Approximate values from a learned model for real and hypothetical materials (not first-principles results):

| Formula | Space group | Method | Formation energy [eV atom⁻¹] |
|---|---|---|---|
| NbP4O12 | No. 15 | ML-r²SCAN | -2.34 |
| PdHf2O6 | No. 150 | ML-r²SCAN | -2.63 |
| Na2Te2O7 | I41/amd | ML-HSE06 | -1.17 |
| Ba3Zn2Sn4 | No. 12 | ML-r²SCAN | -0.65 |
| Y2NiRuSn2 | No. 115 | ML-r²SCAN | -0.63 |
| Ac3La3Ag2P10 | No. 186 | ML-r²SCAN | -1.21 |
| CuV2F12 | No. 166 | ML-HSE06 | -2.61 |
| PdSi6 | No. 65 | ML-r²SCAN | -0.01 |
| Mg10VO12 | No. 5 | ML-r2SCAN+U | -2.97 |
| LiGe3As3 | No. 160 | ML-r2SCAN+rVV10 | -0.16 |
| K4CaAsP | R3m | ML-r2SCAN+rVV10 | -0.66 |
| Na3PtF7 | No. 8 | ML-r²SCAN | -2.42 |
| Y5P3S3 | No. 24 | ML-r2SCAN+rVV10 | -2.12 |
| Mo4Ta4Mn4Si23 | C2 | ML-r²SCAN | -0.35 |
| LaMg2Pd4Ga | R-3m | ML-r²SCAN | -0.71 |
| BaLa4ZrPd2 | No. 35 | ML-r²SCAN | -0.33 |
| BeAs | No. 194 | ML-r2SCAN+rVV10 | 0.05 |
| Sr2EuTi2Nb2CoO10 | No. 115 | ML-r2SCANh | -3.00 |
| GaZrF5 | No. 15 | ML-r²SCAN | -3.35 |
| Er2PSi2 | Immm | ML-r²SCAN | -1.01 |
| ZrAlAu2 | C2/m | ML-r²SCAN | -0.58 |
| La4Sc28Cu2Sb7N14F15 | No. 139 | ML-r²SCAN | -2.42 |
| ErRh3P2 | No. 12 | ML-r²SCAN | -1.15 |
| MgAg4N2 | No. 139 | ML-r²SCAN | 0.19 |